Estimated by a model fitted to DFT

1. monoclinic HfO2 (P21/c), interstitial Cu atom and the Mn_i defect on neighbouring sites: ML-predicted HSE06 (remark: shallow levels aren't counted) +5/+4 level, VBM-referenced 1.49 eV
2. SiC (F-43m), -1 state of vacancy-assisted Sn on C sites (with V_C), 3C: ML-predicted r2SCAN rate-limiting migration barrier 5.71 eV